triclinic Fe$_4$In$_2$NbSb$_3$O$_{16}$ in P1, no. 1 | ML-r2SCAN+rVV10 | estimated band-gap energy 0.96 eV
hexagonal BeNaKH$_4$ (10$\bar{1}$0) surface in P6$_3$, no. 173 | ML-r²SCAN | ionization potential (IP) 4.82 eV
a-In$_2$O$_3$–GeO$_2$–MgO–ZnO (29 mol% In$_2$O$_3$, 31 mol% GeO$_2$, 31 mol% MgO, 9 mol% ZnO) | ML-r2SCAN+rVV10 (remark: a learned potential made the glass) | ΔE$_{form}$ -2.00 eV/atom
CaSm2NiO6 in P21/c, #14 | ML-r²SCAN | high-frequency relative permittivity 5.82
amorphous Zn57N38Ni5 | ML-r²SCAN (remark: a learned potential made the glass) | density ρ 5.54 g/cm3
GaSb/a-Ho$_{0.5}$P$_{0.5}$O$_{1.22}$N$_{0.52}$ interface | ML-r2SCAN with hybrid band edges (remark: a learned potential made the glass; this method failed a lab check; 4f levels left out) | conduction-edge offset (insulator relative to the semiconductor) 3.00 eV
SrTiO$_3$(100) covered by PdSe$_2$(001), coincidence cell 4 | ML-r2SCAN+rVV10 (remark: this method failed a lab check) | work of separation per unit area 0.54 J/m²
cubic P$_6$AgCu (211) surface in Pm$\bar{3}$, no. 200 | ML-r²SCAN | E$_{surf}$ 0.51 J/m²
monoclinic Ni$_3$SiS$_4$ in C2, no. 5 | ML-r²SCAN | plasma frequency 0.52 eV
amorphous Al71Si29 oxide | ML-r2SCAN+rVV10 (remark: a learned potential made the glass) | ΔE$_{form}$ -3.12 eV/atom
cubic NiCeSb (100) surface in F$\bar{4}$3m, no. 216 | ML-r²SCAN | E$_{surf}$ 0.99 J/m²
cubic Al$_{13}$Si$_3$ in Pm$\bar{3}$m, no. 221, Al and Si on each other's sites, charge: 0 | ML-r²SCAN | formation energy of a close antisite pair 0.06 eV
interface of AlAs$_{1-x}$P$_x$ (x = 0.1875) with AlAs$_{1-x}$Sb$_x$ (x = 0.25) grown on GaAs(001) | ML-HSE06+SOC (remark: this method failed a lab check) | E$_v$(first layer) - E$_v$(second layer) -0.61 eV
Tl4Sb4TeS7 in R3m, (11-20) surface, from the bulk band edges | ML-r2SCAN+rVV10 | ionization potential (IP) 4.64 eV
tetragonal AlCuAg$_2$Se$_4$ in I$\bar{4}$, no. 82 | ML-r2SCAN+rVV10 | K$_0$ 65 GPa
interface between AgTc and a-ZrO$_2$, interfacial oxygen 2 nm⁻² | ML-r²SCAN (remark: a learned potential made the glass) | unrelaxed W$_{sep}$ 1.65 J/m²
Mo7RuO16 in Cmmm | ML-r2SCAN+U | shear modulus 112 GPa
Bi2HgO4 in P21/c | ML-r²SCAN | conduction-band effective mass 0.97 m0
orthorhombic HgInY$_5$N$_3$ in Pmmn, no. 59 | ML-r²SCAN | shear modulus 63 GPa
monoclinic Rb$_2$CO$_3$ in C2/c, no. 15, O$_\text{i}$ | ML-r2SCAN with HSE06 band edges (remark: further charges may be stable) | acceptor level (0/−1) above E$_v$ 2.62 eV
tetragonal BiOSe in I4/mmm, no. 139, neutral V$_\text{Bi}$, μ_Bi at the Bi-rich limit | ML-r²SCAN | energy of formation 2.85 eV
orthorhombic SnBa$_3$F$_2$ in Cmcm, no. 63 | ML-HSE | high-frequency relative permittivity 9.1
cubic Rh$_{16}$Pd$_6$NiZn$_3$Ti$_{12}$ in P4$_3$32, no. 212 | ML-r²SCAN | formation energy per atom -0.74 eV/atom
Pt2Cu5Al in Pbam, (121) surface | ML-RPBE | RPBE-calculated carbon adsorption energy ΔE_C* 3.26 eV
rhombohedral Tl$_2$CaSe$_2$S$_8$ in R$\bar{3}$m, no. 166 | ML-r²SCAN | conduction-band effective mass 0.51 m0
Zn solute in Ru at 400 K | ML-r²SCAN | free energy of grain boundary segregation -0.47 eV
tetragonal RuNb$_2$Ge$_2$ in P4/mnc, no. 128, Nb and Ru on each other's sites, charge: 0 | ML-r²SCAN | formation energy of a close antisite pair 1.05 eV
P-62m NaO(10-10) on P21/c MoO2(10-1) | ML-r2SCAN+rVV10 (remark: this method failed a lab check) | work of separation per unit area 1.72 J/m²
a-Ge$_{44}$Se$_{41}$Ga$_8$Sb$_7$ | ML-r2SCAN+rVV10 (remark: a learned potential made the glass) | density ρ 4.99 g/cm3
Immm Rb2PtS2(013) on P-43n Ag3PO4(110) | ML-r2SCAN+rVV10 (remark: this method failed a lab check) | work of separation per unit area 1.09 J/m²
Fe$_{45}$Co$_{22}$Hf$_{19}$B$_{14}$ metallic glass | ML-r²SCAN (remark: a learned potential made the glass) | ΔE$_{form}$ -0.06 eV/atom
Mg(0001) on YB6(111) (calcium hexaboride structure) | ML-r2SCAN+rVV10 (remark: this method failed a lab check) | interface separation energy 1.27 J/m²